Values estimated by a neural network (not simulated directly):

ML-r2SCAN with HSE06 band edges run on AlNbO4 (No. 12), nitrogen atom occupying an oxygen lattice site (remark: further charges may be stable) finished: (0/−1) defect level above the top of the valence band = 2.2 eV
ML-r2SCAN+rVV10 with HSE06 band edges run on Er2MgSe4 (Fd-3m), Mn on Mg's site (remark: further charges may be stable; 4f levels left out) finished: (0/−1) defect level above the top of the valence band = 2.4 eV
ML-DD-RSH-CAM run on NbS3 (No. 2), phosphorus atom occupying a sulfur lattice site (remark: further charges may be stable) finished: (0/−1) defect level above the top of the valence band = 0.9 eV
ML-HSE06 hybrid DFT run on BaCu6Ge2S8 (No. 57), mercury atom occupying a copper lattice site (remark: further charges may be stable) finished: (0/−1) defect level above the top of the valence band = 1.5 eV
ML-HSE06 hybrid DFT run on K4FeTe3 (No. 198), iron monovacancy (remark: further charges may be stable) finished: (0/−1) defect level above the top of the valence band = 1.3 eV
ML-HSE06 hybrid DFT run on K4Li4Mg3Zn3S10 (P21), Pt on S's site (remark: further charges may be stable) finished: (0/−1) defect level above the top of the valence band = 2.4 eV
ML-DD-RSH-CAM run on Mg2SiO4 (No. 143), oxygen monovacancy (remark: further charges may be stable) finished: (0/−1) defect level above the top of the valence band = 8.5 eV
ML-r2SCAN with HSE06 band edges run on Mo2O4(As2O7) (No. 62), chlorine atom occupying an oxygen lattice site (remark: further charges may be stable) finished: (0/−1) defect level above the top of the valence band = 4.0 eV
ML-r2SCAN with HSE06 band edges run on monoclinic Ba2TiO4, aluminum atom occupying a titanium lattice site (remark: further charges may be stable) finished: (0/−1) defect level above the top of the valence band = 1.4 eV
ML-HSE06 hybrid DFT run on CaMg8Hg3S12 (No. 1), nitrogen atom occupying a calcium lattice site (remark: further charges may be stable) finished: (0/−1) defect level above the top of the valence band = 2.0 eV
ML-DD-RSH-CAM run on In2TeO6 (No. 150), nitrogen atom occupying a tellurium lattice site (remark: further charges may be stable) finished: (0/−1) defect level above the top of the valence band = 2.8 eV
ML-r2SCAN+rVV10 with HSE06 band edges run on K2Li2Ag2AsP (No. 38), phosphorus-on-potassium antisite (remark: further charges may be stable) finished: (0/−1) defect level above the top of the valence band = 1.2 eV
ML-HSE06 hybrid DFT run on LiTa3O8 (No. 63), lithium-on-tantalum antisite (remark: further charges may be stable) finished: (0/−1) defect level above the top of the valence band = 1.9 eV
ML-DD-RSH-CAM run on Li6ZnTe2SO11 (No. 31), iron atom occupying a tellurium lattice site (remark: further charges may be stable) finished: (0/−1) defect level above the top of the valence band = 2.8 eV
ML-r2SCAN with HSE06 band edges run on Cs2Ba2Te3 (No. 139), magnesium atom occupying a barium lattice site (remark: further charges may be stable) finished: (0/−1) defect level above the top of the valence band = 2.7 eV
ML-DD-RSH-CAM run on spinel AgIn5S8, manganese atom occupying an indium lattice site (remark: further charges may be stable) finished: (0/−1) defect level above the top of the valence band = 0.7 eV
ML-r2SCAN with HSE06 band edges run on ScAlN2 (Pmc21), C on N's site (remark: further charges may be stable) finished: (0/−1) defect level above the top of the valence band = 1.6 eV
ML-r2SCAN with HSE06 band edges run on MgSb2O4 (No. 135), lithium atom occupying a magnesium lattice site (remark: further charges may be stable) finished: (0/−1) defect level above the top of the valence band = 0.8 eV
ML-HSE06 hybrid DFT run on In4Sn3O12 (P1), Mg on In's site (remark: further charges may be stable) finished: (0/−1) defect level above the top of the valence band = 0.9 eV
ML-HSE06 hybrid DFT run on Zn2Cd4Hg2S5O4 (No. 36), nitrogen atom occupying an oxygen lattice site (remark: further charges may be stable) finished: (0/−1) defect level above the top of the valence band = 0.7 eV
ML-HSE06 hybrid DFT run on CdZn3S4 (No. 215), chromium atom occupying a zinc lattice site (remark: further charges may be stable) finished: (0/−1) defect level above the top of the valence band = 2.6 eV
ML-r2SCAN with HSE06 band edges run on Zn4SeS3 (No. 215), phosphorus atom occupying a sulfur lattice site (remark: further charges may be stable) finished: (0/−1) defect level above the top of the valence band = 0.7 eV
ML-DD-RSH-CAM run on SrZr4(NO4)6 (R-3), O vacancy (remark: further charges may be stable) finished: (0/−1) defect level above the top of the valence band = 6.8 eV
ML-HSE06 hybrid DFT run on YGa3O6 (No. 13), native gallium interstitial (remark: further charges may be stable) finished: (0/−1) defect level above the top of the valence band = 4.5 eV
ML-r2SCAN with HSE06 band edges run on BP (No. 186), carbon atom occupying a phosphorus lattice site (remark: further charges may be stable) finished: (0/−1) defect level above the top of the valence band = 0.1 eV
ML-r2SCAN with HSE06 band edges run on AgSO3F (No. 4), nitrogen atom occupying an oxygen lattice site (remark: further charges may be stable) finished: (0/−1) defect level above the top of the valence band = 2.1 eV
ML-r2SCAN with HSE06 band edges run on Si4Se9 (No. 4), arsenic atom occupying a selenium lattice site (remark: further charges may be stable) finished: (0/−1) defect level above the top of the valence band = 1.5 eV
ML-r2SCAN+rVV10 with HSE06 band edges run on P2Se3 (C2/m), Bi on P's site (remark: further charges may be stable) finished: (0/−1) defect level above the top of the valence band = 0.9 eV
ML-HSE06 hybrid DFT run on MgZn2Se3 (No. 43), lithium atom occupying a magnesium lattice site (remark: further charges may be stable) finished: (0/−1) defect level above the top of the valence band = 0.3 eV
ML-r2SCAN+rVV10 with HSE06 band edges run on K2CuMn2(SH)S3 (No. 39), manganese monovacancy (remark: further charges may be stable) finished: (0/−1) defect level above the top of the valence band = 1.0 eV
ML-HSE06 hybrid DFT run on BaSb2O6 (No. 162), nitrogen atom occupying an oxygen lattice site (remark: further charges may be stable) finished: (0/−1) defect level above the top of the valence band = 3.0 eV
ML-HSE06 hybrid DFT run on Tl3In3Se2S4 (No. 12), selenium-on-sulfur antisite (remark: further charges may be stable) finished: (0/−1) defect level above the top of the valence band = 1.2 eV